Neural-network predictions for possibly hypothetical materials:

interface between amorphous AlSmO₃ and ML WS₂ by ML-r²SCAN with hybrid band edges (remark: a learned potential made the glass; this method failed a lab check; 4f levels left out) -> electron barrier 2.77 eV
interface between amorphous Ge₃N₄ and ML WS₂ by ML-r²SCAN with hybrid band edges (remark: a learned potential made the glass; this method failed a lab check) -> electron barrier 0.20 eV
interface between amorphous GeMgO₃ and ML MoTe₂ by ML-r²SCAN with hybrid band edges (remark: a learned potential made the glass; this method failed a lab check) -> electron barrier 0.99 eV
interface between amorphous Pt₀.₆Sn₀.₄O₂ and GaN by ML-r²SCAN with hybrid band edges (remark: a learned potential made the glass; this method failed a lab check) -> electron barrier -0.10 eV
interface between amorphous Ca₀.₆Hf₀.₄O₁.₄ and GaN by ML-r²SCAN with hybrid band edges (remark: a learned potential made the glass; this method failed a lab check) -> electron barrier 1.63 eV
amorphous Hf0.8Al0.2O1.38N0.35 on monolayer WS2 by ML-r²SCAN with hybrid band edges (remark: a learned potential made the glass; this method failed a lab check) -> electron barrier 1.69 eV
interface between amorphous Ti₀.₆La₀.₄O₁.₁N₀.₄₇ and Si by ML-r²SCAN with hybrid band edges (remark: a learned potential made the glass; this method failed a lab check) -> electron barrier 0.62 eV
amorphous Hf0.8B0.2O1.9 on GaSb by ML-r²SCAN with hybrid band edges (remark: a learned potential made the glass; this method failed a lab check) -> electron barrier 2.49 eV
interface between amorphous Tm₂O₃ and InGaP₂ by ML-r²SCAN with hybrid band edges (remark: a learned potential made the glass; this method failed a lab check; 4f levels left out) -> electron barrier 1.68 eV
amorphous Zn0.5Y0.5O1.71N0.19 on 4H-SiC by ML-r²SCAN with hybrid band edges (remark: a learned potential made the glass; this method failed a lab check) -> electron barrier -0.44 eV
amorphous Zn0.8Si0.2O1.2 on 4H-SiC by ML-r²SCAN with hybrid band edges (remark: a learned potential made the glass; this method failed a lab check) -> electron barrier -0.98 eV
interface between amorphous La₀.₈Al₀.₂S₁.₂₉N₀.₁₄ and Si₃Ge by ML-r²SCAN with hybrid band edges (remark: a learned potential made the glass; this method failed a lab check) -> electron barrier 1.50 eV
interface between amorphous Al₀.₇Ga₀.₃O₁.₂₉N₀.₁₄ and GaAs by ML-r²SCAN with hybrid band edges (remark: a learned potential made the glass; this method failed a lab check) -> electron barrier 1.14 eV
interface between amorphous Si₀.₉Hf₀.₁O₂ and 4H-SiC by ML-r²SCAN with hybrid band edges (remark: a learned potential made the glass; this method failed a lab check) -> electron barrier 2.79 eV
interface between amorphous P₀.₈Ti₀.₂O₂.₄ and AlGaAs₂ by ML-r²SCAN with hybrid band edges (remark: a learned potential made the glass; this method failed a lab check) -> electron barrier 1.19 eV
interface between amorphous La₀.₉Zn₀.₁O₁.₄₅ and GaN by ML-r²SCAN with hybrid band edges (remark: a learned potential made the glass; this method failed a lab check) -> electron barrier 1.59 eV
amorphous Si0.7Zr0.3O1.45N0.36 on GaN by ML-r²SCAN with hybrid band edges (remark: a learned potential made the glass; this method failed a lab check) -> electron barrier 2.55 eV
amorphous Y0.8Al0.2O1.5 on Si3Ge by ML-r²SCAN with hybrid band edges (remark: a learned potential made the glass; this method failed a lab check) -> electron barrier 2.04 eV
interface between amorphous Y₀.₆Si₀.₄O₁.₇ and 4H-SiC by ML-r²SCAN with hybrid band edges (remark: a learned potential made the glass; this method failed a lab check) -> electron barrier 1.31 eV
interface between amorphous TbO₁.₂₉N₀.₁₄ and Si by ML-r²SCAN with hybrid band edges (remark: a learned potential made the glass; this method failed a lab check; 4f levels left out) -> electron barrier 1.38 eV
interface between amorphous B₀.₈Sr₀.₂O₁.₄ and GaN by ML-r²SCAN with hybrid band edges (remark: a learned potential made the glass; this method failed a lab check) -> electron barrier 3.55 eV
interface between amorphous Ge₀.₉Nb₀.₁O₂.₀₅ and InAs by ML-r²SCAN with hybrid band edges (remark: a learned potential made the glass; this method failed a lab check) -> electron barrier 2.42 eV
amorphous P2Ti2O7 on InAs by ML-r²SCAN with hybrid band edges (remark: a learned potential made the glass; this method failed a lab check) -> electron barrier 2.79 eV
interface between amorphous Al₂Hf₂O₇ and InAs by ML-r²SCAN with hybrid band edges (remark: a learned potential made the glass; this method failed a lab check) -> electron barrier 3.62 eV
interface between amorphous Hf₀.₉P₀.₁O₂.₀₅ and InP by ML-r²SCAN with hybrid band edges (remark: a learned potential made the glass; this method failed a lab check) -> electron barrier 2.88 eV
interface between amorphous Hf₀.₇B₀.₃O₁.₈₅ and 4H-SiC by ML-r²SCAN with hybrid band edges (remark: a learned potential made the glass; this method failed a lab check) -> electron barrier 1.25 eV
amorphous Ta0.6La0.4O1.8N0.2 on SiGe by ML-r²SCAN with hybrid band edges (remark: a learned potential made the glass; this method failed a lab check) -> electron barrier 1.49 eV
interface between amorphous Ge₀.₈B₀.₂O₁.₉ and 4H-SiC by ML-r²SCAN with hybrid band edges (remark: a learned potential made the glass; this method failed a lab check) -> electron barrier 0.54 eV
interface between amorphous Tb₀.₆Zr₀.₄O₁.₂₄N₀.₃₁ and 4H-SiC by ML-r²SCAN with hybrid band edges (remark: a learned potential made the glass; this method failed a lab check; 4f levels left out) -> electron barrier -0.05 eV
amorphous DyBO3 on InGaAs2 by ML-r²SCAN with hybrid band edges (remark: a learned potential made the glass; this method failed a lab check; 4f levels left out) -> electron barrier 3.57 eV
interface between amorphous LaYO₃ and InAs by ML-r²SCAN with hybrid band edges (remark: a learned potential made the glass; this method failed a lab check) -> electron barrier 3.25 eV
amorphous Sc0.6Si0.4O1.7 on Si by ML-r²SCAN with hybrid band edges (remark: a learned potential made the glass; this method failed a lab check) -> electron barrier 1.99 eV